Estimated by a model fitted to DFT

formula	theory	remark	result
CaTi$_{2}$O$_{4}$ (001) grown on Ca$_{2}$SnO$_{4}$ (010)	surrogate r²SCAN+rVV10	this method failed a lab check: work of separation	separation work 2.71 J/m^2
TaIrTe$_{4}$ (001) grown on RbSmSe$_{2}$ (0001)	surrogate r²SCAN+rVV10	this method failed a lab check: work of separation	separation work 0.29 J/m^2
P6/mmm SrPd5(10-10) on I41/amd Mo2N(100)	surrogate r²SCAN+rVV10	-	separation work 3.37 J/m^2
Pm-3m TbMg(110) on P63/mmc Lu(10-10)	surrogate r²SCAN+rVV10	-	separation work 2.05 J/m^2
Ta$_{2}$Se$_{3}$ (10$\bar{1}$) grown on W$_{2}$C (010)	surrogate r²SCAN+rVV10	-	separation work 1.88 J/m^2
C2/m CuAl(11-2) on C2/m TiO(201)	surrogate r²SCAN+rVV10	-	separation work 2.27 J/m^2
MgAu (100) grown on Ca$_{3}$BiN (100)	surrogate r²SCAN+rVV10	this method failed a lab check: work of separation	separation work 1.29 J/m^2
cubic CdS (110) grown on ZnAl$_{2}$O$_{4}$ (110)	surrogate r²SCAN+rVV10	-	separation work 0.99 J/m^2
Pnnm FeP2(101) on Pnnm OsP2(101)	surrogate r²SCAN+rVV10	-	separation work 3.92 J/m^2
TaB$_{2}$ (10$\bar{1}$1) grown on SrPd$_{5}$ (11$\bar{2}$1)	surrogate r²SCAN+rVV10	-	separation work 3.03 J/m^2
tetragonal MoO$_{2}$ (101) grown on ErNiSb (110)	surrogate r²SCAN+rVV10	this method failed a lab check: work of separation	separation work 2.13 J/m^2
P63/mmc Ru(0001) on Fm-3m Pb(110)	surrogate r²SCAN+rVV10	-	separation work 2.5 J/m^2
Zn (0001) grown on Pt$_{5}$Se$_{4}$ (001)	surrogate r²SCAN+rVV10	-	separation work 1.25 J/m^2
PtS$_{2}$ (0001) grown on Ba$_{4}$Ta$_{2}$O$_{9}$ (0001)	surrogate r²SCAN+rVV10	-	separation work 0.32 J/m^2
Fe$_{4}$N (100) grown on Bi (0001)	surrogate r²SCAN+rVV10	-	separation work 1.76 J/m^2
I4/mmm Gd2BiO2(101) on P-421m BaSe3(001)	surrogate r²SCAN+rVV10	this method failed a lab check: work of separation	separation work 1.22 J/m^2
Ta$_{2}$N (0001) grown on TiSb$_{2}$ (112)	surrogate r²SCAN+rVV10	-	separation work 3.78 J/m^2
I-42d ZnSnAs2(110) on Cc Cu2SiS3(010)	surrogate r²SCAN+rVV10	-	separation work 0.49 J/m^2
Ti$_{3}$AlC$_{2}$ (0001) grown on WSi$_{2}$ (110)	surrogate r²SCAN+rVV10	-	separation work 4.86 J/m^2
Pmn21 Cu2MgSiS4(010) on P-3m1 Pr2O2S(01-11)	surrogate r²SCAN+rVV10	-	separation work 0.55 J/m^2
Im-3m Ta(110) on P41212 SiO2(101)	surrogate r²SCAN+rVV10	this method failed a lab check: work of separation	separation work 2.7 J/m^2
TiAl (101)/WSi$_{2}$ (101)	surrogate r²SCAN+rVV10	this method has passed no lab check, and failed one on pairs that react	ideal work of separation (W$_{sep}$) 3.45 J/m^2
Ta$_{3}$B$_{2}$ (111) grown on Bi$_{2}$OS$_{2}$ (001)	surrogate r²SCAN+rVV10	this method failed a lab check: work of separation	separation work 2.66 J/m^2
CaGeN$_{2}$ (100) grown on AcOBr (001)	surrogate r²SCAN+rVV10	-	separation work 0.62 J/m^2